Machine-learning estimates, not calculations

formula	symmetry	system	theory	binding energy (positive if they attract) (O_P(0) + K_i(+1) → O_P–K_i(+1)) [eV]
zinc blende InP	F-43m, #216	O substituting for P paired with a K interstitial defect (O_P–K_i)	ML-estimated HSE06	0.28